Surrogate-model predictions

| Crystal | Theory | Remark | Result |
|---|---|---|---|
| FeAl3Si2(110) (Pbcn)/tantalum disilicide (0001) (P6_422) interface | ML-predicted r²SCAN+rVV10 | - | work of separation per unit area 3.16 J/m2 |
| zinc(0001) on a Sn-ended strontium stannate (010) substrate | ML-predicted r²SCAN+rVV10 | this method failed a lab check: a work of adhesion's change between two substrates | interface separation energy 1.23 J/m2 |
| I-43d Cu15Si4(110) on Fd-3m ScNi2(110) | ML-predicted r²SCAN+rVV10 | - | work of separation per unit area 4 J/m2 |
| I4/mcm Ta5Si3(110) on Fm-3m Ir(111) | ML-predicted r²SCAN+rVV10 | - | work of separation per unit area 5.35 J/m2 |
| cobalt monosilicide (100) (P2_13)/tetrairon nitride (100) (Pm-3m) interface | ML-predicted r²SCAN+rVV10 | - | work of separation per unit area 4.25 J/m2 |
| Pm-3m BaNbO3(100) on Pm-3m RuAl(110) | ML-predicted r²SCAN+rVV10 | - | work of separation per unit area 2.42 J/m2 |
| P63/mmc Zr2InN(0001) on R-3m RbLuO2(0001) | ML-predicted r²SCAN+rVV10 | this method failed a lab check: work of separation | work of separation per unit area 0.61 J/m2 |
| Y4C5(110) (Pbam)/copper(II) sulfide (0001) (P6_3/mmc) interface | ML-predicted r²SCAN+rVV10 | - | work of separation per unit area 2.58 J/m2 |
| tantalum diboride (10-11) (P6/mmm)/MnIr(112) (P4/mmm) interface | ML-predicted r²SCAN+rVV10 | - | work of separation per unit area 3.65 J/m2 |
| Pnnm InS(010) on Fd-3m ZnAl2O4(110) | ML-predicted r²SCAN+rVV10 | - | work of separation per unit area 1.09 J/m2 |
| molybdenum diphosphide (010) (Cmc2_1)/SrSi6N8(110) (Imm2) interface | ML-predicted r²SCAN+rVV10 | this method failed a lab check: work of separation | work of separation per unit area 1.7 J/m2 |
| PtTe(0001) (R-3m)/SrZnF4(112) (I4_1/a) interface | ML-predicted r²SCAN+rVV10 | this method failed a lab check: work of separation | work of separation per unit area 0.31 J/m2 |
| tungsten(110) on a 4H-structured silicon carbide (11−20) substrate | ML-predicted r²SCAN+rVV10 | this method failed its lab check | interface separation energy 4.27 J/m2 |
| F-43m CdS(110) on P-4m2 InGaAs2(112) [zincblende (110)] | ML-predicted r²SCAN+rVV10 | - | work of separation per unit area 1.3 J/m2 |
| iron platinum (100) (P4/mmm)/rubidium iodide (110) (Fm-3m) interface | ML-predicted r²SCAN+rVV10 | this method failed a lab check: work of separation | work of separation per unit area 0.54 J/m2 |
| lanthanum antimonide (100) (Fm-3m)/tantalum nitride (10-11) (P-62m) interface | ML-predicted r²SCAN+rVV10 | - | work of separation per unit area 1.85 J/m2 |
| cobalt aluminide (110) on a scandium nitride (001) substrate | ML-predicted r²SCAN+rVV10 | this method failed its lab check | interface separation energy 1.66 J/m2 |
| calcium(111) (Fm-3m)/germanium(100) (Fd-3m) interface | ML-predicted r²SCAN+rVV10 | this method failed a lab check: work of separation | work of separation per unit area 2.63 J/m2 |
| Zn(0001) on YF3(001) (β-YF3 structure) | ML-predicted r²SCAN+rVV10 | this method failed a lab check: a work of adhesion's change between two substrates | interface separation energy 0.42 J/m2 |
| PtCoO2(01-12) (R-3m)/zinc fluoride (100) (P4_2/mnm) interface | ML-predicted r²SCAN+rVV10 | this method failed a lab check: work of separation | work of separation per unit area 0.94 J/m2 |
| platinum silicide (011) (Pnma)/lanthanum oxide (0001) (P-3m1) interface | ML-predicted r²SCAN+rVV10 | this method failed a lab check: work of separation | work of separation per unit area 1.72 J/m2 |
| AgMg(110) on a molybdenum dioxide (010) substrate | ML-predicted r²SCAN+rVV10 | this method has passed no lab check, and failed one on pairs that react | interface separation energy 1.87 J/m2 |
| dimolybdenum boride (001) (I4/mcm)/zirconium tritelluride (001) (P2_1/m) interface | ML-predicted r²SCAN+rVV10 | - | work of separation per unit area 2.55 J/m2 |
| Fm-3m Rh2P(110) on I41/a BaMoO4(001) | ML-predicted r²SCAN+rVV10 | this method failed a lab check: work of separation | work of separation per unit area 0.78 J/m2 |